Surrogate-model predictions

| Compound | Case | Functional | Neutral-state association energy [eV] |
|---|---|---|---|
| ferroelectric orthorhombic HfO2 | Y on Hf's site next to interstitial Na | estimated HSE06 | 5.37 |